# A fitted model's guesses for materials that may not exist (not simulated directly)

[ML-hybrid DFT (HSE06)] Cu3OF5 in P-1: predicted band gap = 1.24 eV
[ML-hybrid DFT (HSE06)] HgC4Ge2H14F4 in C2: predicted band gap = 4.68 eV
[ML-evGW0] BaPd(IO3)4 in Pc: predicted band gap = 4.32 eV
[ML-hybrid DFT (HSE06)] MgPNS2 in P41: predicted band gap = 4.12 eV